Values estimated by a neural network for possibly hypothetical materials:

Compound; Space group; Method; Remark; Estimated band gap [eV]
RbAgGeSeS2; P2_1/m, monoclinic; ML-HSE; -; 2.3
In2TeS4; P4_2/mcm, tetragonal; ML-HSE; -; 2.3
zirconium magnesium telluride (ZrMg5Te7); Cmc2_1, orthorhombic; ML-HSE; -; 1.7
Rb2N4Se2S2·2H2O; P21/c; ML-HSE; -; 3.7
magnesium zirconium selenide (MgZrSe2); P6_3/mmc, hexagonal; ML-HSE; -; 0.6
Zr4SN3F5; P2_1/c, monoclinic; ML-HSE; -; 2.8
Li6YO8I; Fm-3m, cubic; ML-HSE; -; 3.9
copper niobium oxide (CuNb3O8); Cmcm, orthorhombic; ML-HSE; -; 1.8
Eu2As2O5; P2_1/m, monoclinic; ML-HSE; -; 1.5
Nd2TiPtO7; I-4m2; ML-HSE; 4f levels left out; 2.4
C11H24N2O4; P1, triclinic; ML-HSE; -; 6.7
yttrium mercury oxide (Y2HgO4); C2/m, monoclinic; ML-HSE; -; 3.8
Mn-Co-Ni compound MnCo2Ni8; C2/m, monoclinic; ML-HSE; -; 0.0
strontium cadmium technetium oxide (Sr2CdTcO6); Fm-3m, cubic; ML-HSE; -; 1.2
Ti8OsZn2Te; C2/m; ML-HSE06+D3; -; 0.0
La-Pt-Sn compound La4PtSn; P2_1/m, monoclinic; ML-HSE; -; 0.0
beryllium tin nitride (Be7SnN6); C222, orthorhombic; ML-DD-RSH-CAM; -; 4.6
lead oxide (Pb4O7); P-1, triclinic; ML-HSE; -; 1.8
Ba4AuAsS3; P-6m2, hexagonal; ML-HSE; -; 1.0
lithium magnesium titanium fluoride (LiMgTiF6); P312, trigonal; ML-HSE; -; 3.3
cadmium osmium fluoride (CdOsF6); R-3, rhombohedral; ML-HSE; -; 2.2
LiSiAg5Cl10; P3m1; ML-DD-RSH-CAM with spin-orbit coupling; -; 4.5
Al2SiO5; Pmmn; ML-HSE; -; 6.9
sodium silver hafnium telluride (NaAgHfTe3); P2_1/m, monoclinic; ML-HSE06 with spin-orbit coupling; -; 0.6